Machine-learning estimates for real and hypothetical materials (not first-principles results):

| Formula | Symmetry | System | Method | Remark | Result |
|---|---|---|---|---|---|
| NaO3Ru | R-3 | - | ML-r2SCANh | - | static k value 13 |
| Ge2Mg36O12S13Se13 | P2/c | Sb substitutional on Se | an ML model of the study of a defect (r2SCAN+rVV10, against HSE06's band edges, with one trapped carrier's self-interaction removed) | further charges may be stable | defect formation enthalpy at mid-gap E_F under the growth conditions most favourable to the defect 1.6 eV |
| FeTiTe4 (2L) | - | - | ML-r2SCAN+rVV10 | this method failed a lab check | interfacial work of separation 0.37 J/m2 |
| Nb3O13Sb3 | Cm | - | ML-r2SCANh | - | static k value 34 |
| Ir3Pd10Te12Y18 | P63mc | - | ML-r2SCAN+rVV10 | - | estimated E_g 0.0 eV |
| BNa3S3 | C2/c | S and Na on each other's sites, charge: 0 | ML-r2SCAN+rVV10 | - | site-exchange energy for two neighboring atoms 3.1 eV |
| In0.375Ga0.625As0.125P0.875/HgZnSe (6.25% Hg) heterojunction grown on GaAs(001) | - | - | ML-HSE06+SOC | this method failed a lab check | valence band offset (first layer relative to the second layer) 0.4 eV |
| Ca5Cr3O12 | P1 | neutral vacant O site, O-rich | ML-DFT (r2SCAN) | - | ΔE_f 3.0 eV |
| As3Ga2In (3 1 0) | Cmc21 | - | ML-DFT (r2SCAN) | - | ionisation energy 5.2 eV |
| K2PdTe | Cmcm | - | ML-r2SCAN+rVV10 | - | CBM effective mass 0.6 m0 |
| amorphous Ga17.4Hf14.2Ta3.9O64.4 | - | - | ML-DFT (r2SCAN) | a learned potential made the glass | static dielectric constant ε_0 15 |
| amorphous Si27.2Sc8.6O58.5N5.8 | - | - | ML-DFT (r2SCAN) | a learned potential made the glass | ΔE_f -2.9 eV per atom |
| Pd3Zn4 | R-3m | - | ML-DFT (r2SCAN) | - | intrinsic resistivity at 300 K 8 micro-ohm cm |
| c-BN(110) with a TaPd3 overlayer | - | - | ML-DFT (r2SCAN) | - | areal energy density of the interface 3.9 J/m2 |
| CeLaO2S | P3m1 | - | ML-r2SCAN+U+rVV10 | - | estimated E_g 1.1 eV |
| CuI5Li4 | R3m | - | ML-G0W0 with spin-orbit coupling | - | estimated E_g 4.2 eV |